tetragonal ordered CdTe<sub>0.5</sub>S<sub>0.5</sub> (space group I-42d) / ML-r2SCAN meta-GGA / conduction-band effective mass 0.123 mₑ
trigonal Co<sub>2</sub>Cr<sub>2</sub>V<sub>5</sub>Lu<sub>2</sub>O<sub>21</sub> (space group P-3m1) / ML-r²SCAN+U / conduction-band effective mass 5.7 mₑ
trigonal MnCaCs<sub>2</sub>Cl<sub>6</sub> (space group P321) / ML-r²SCAN+U+rVV10 / conduction-band effective mass 7.0 mₑ
triclinic Re<sub>3</sub>AlLa<sub>6</sub>O<sub>22</sub> (space group P-1) / ML-r2SCAN meta-GGA / conduction-band effective mass 8.5 mₑ
monoclinic CeSnRb<sub>2</sub>Se<sub>4</sub> (space group P2/m) / ML-r²SCAN+rVV10 / conduction-band effective mass 23.3 mₑ
Ba2TeSe (space group P4/mmm) / ML-r²SCAN+rVV10 / conduction-band effective mass 0.40 mₑ
monoclinic Fe<sub>3</sub>Mn<sub>3</sub>As<sub>2</sub>P<sub>4</sub>O<sub>24</sub> (space group Cc) / ML-r²SCAN+U / conduction-band effective mass 3.7 mₑ
triclinic FeNpRb<sub>4</sub>I<sub>6</sub>Cl<sub>5</sub> (space group P-1) / ML-r²SCAN+rVV10 / conduction-band effective mass 12.7 mₑ
C12H16ClN3O2S (space group P-1) / ML-r²SCAN+rVV10 / conduction-band effective mass 7.0 mₑ
monoclinic GaBi<sub>5</sub>Si<sub>6</sub>O<sub>21</sub> (space group C2) / ML-r2SCAN meta-GGA / conduction-band effective mass 1.08 mₑ
cubic MnTl<sub>2</sub>F<sub>6</sub> (space group F-43m) / ML-r2SCAN meta-GGA / conduction-band effective mass 3.5 mₑ
monoclinic Cu<sub>4</sub>Ba<sub>6</sub>B<sub>4</sub>O<sub>17</sub> (space group P2<sub>1</sub>) / ML-r2SCAN meta-GGA / conduction-band effective mass 3.7 mₑ
ZnSnF6 (space group R-3) / ML-r2SCAN meta-GGA / conduction-band effective mass 0.54 mₑ
RaIn(BO3)F2 (space group P63/m) / ML-r2SCAN meta-GGA / conduction-band effective mass 0.49 mₑ
orthorhombic Ta<sub>2</sub>Fe<sub>2</sub>BaO<sub>9</sub> (space group Cmc2<sub>1</sub>) / ML-r2SCAN meta-GGA / conduction-band effective mass 6.6 mₑ
monoclinic C<sub>15</sub>H<sub>8</sub>N<sub>2</sub>OS (space group P2<sub>1</sub>) / ML-r²SCAN+rVV10 / conduction-band effective mass 5.7 mₑ
orthorhombic AgCs<sub>2</sub>Sb (space group Cmcm) / ML-r²SCAN+rVV10 / conduction-band effective mass 0.42 mₑ
monoclinic FeCuBaO<sub>3</sub> (space group P2/c) / ML-r2SCAN meta-GGA / conduction-band effective mass 8.7 mₑ
triclinic Bi<sub>4</sub>La<sub>2</sub>O<sub>9</sub> (space group P-1) / ML-r2SCAN meta-GGA / conduction-band effective mass 1.18 mₑ
monoclinic ordered Cs<sub>1.5</sub>Na<sub>1.5</sub>Cl<sub>4</sub> (space group C2/c) / ML-r²SCAN+rVV10 / conduction-band effective mass 6.2 mₑ
triclinic GaAlZnTeS<sub>3</sub> (space group P1) / ML-r²SCAN+rVV10 / conduction-band effective mass 0.37 mₑ
rhombohedral TaRa<sub>3</sub>CsO<sub>6</sub> (space group R-3c) / ML-r2SCAN meta-GGA / conduction-band effective mass 0.63 mₑ
tetragonal ZrPb<sub>3</sub>O<sub>5</sub> (space group P4/nmm) / ML-r²SCAN+rVV10 / conduction-band effective mass 0.45 mₑ
monoclinic Ag<sub>7</sub>Cd<sub>2</sub>HCl<sub>5</sub>F<sub>5</sub> (space group C2/m) / ML-r2SCAN meta-GGA / conduction-band effective mass 0.40 mₑ